1. Cu(111) coating on rock salt-structured ZrC(110): ML-r2SCAN+rVV10 (remark: this method failed a lab check) ideal work of separation 3.4 J/m²
2. Sn(100) coating on spinel-structured MgGa₂O₄(001): ML-r2SCAN+rVV10 (remark: this method failed a lab check) ideal work of separation 0.5 J/m²
3. Al(111) coating on ZrO₂(110) (polar orthorhombic hafnia type): ML-r2SCAN+rVV10 (remark: this method failed a lab check) ideal work of separation 1.4 J/m²
4. Ir(001) coating on ThH2-structured Pt₂Si(101): ML-r2SCAN+rVV10 (remark: this method failed a lab check) ideal work of separation 3.7 J/m²
5. Pb(111) coating on C(110) (diamond type): ML-r2SCAN+rVV10 (remark: this method failed a lab check) ideal work of separation 2.0 J/m²
6. RuAl(110) on C-ended W2C(110) (ζ-Fe2N structure): ML-r2SCAN+rVV10 (remark: this method failed a lab check) ideal work of separation 3.7 J/m²
7. Co(0001) coating on MnP-structured NiSi(210): ML-r2SCAN+rVV10 (remark: this method failed a lab check) ideal work of separation 3.6 J/m²
8. Ta(110) coating on fluorite-structured BaF₂(110): ML-r2SCAN+rVV10 (remark: this method failed a lab check) ideal work of separation 0.7 J/m²
9. Pt(001) coating on Zr-terminated 211 MAX-structured Zr₂SnC(0001): ML-r2SCAN+rVV10 (remark: this method failed a lab check) ideal work of separation 6.1 J/m²
10. W(110) coating on matlockite-structured LaOCl(001): ML-r2SCAN+rVV10 (remark: this method failed a lab check) ideal work of separation 0.6 J/m²
11. La(001) on TiC(001) (rock salt structure): ML-r2SCAN+rVV10 (remark: this method failed a lab check) ideal work of separation 2.2 J/m²
12. Ir(001) coating on tungsten carbide-structured MoC(10−11): ML-r2SCAN+rVV10 (remark: this method failed a lab check) ideal work of separation 5.2 J/m²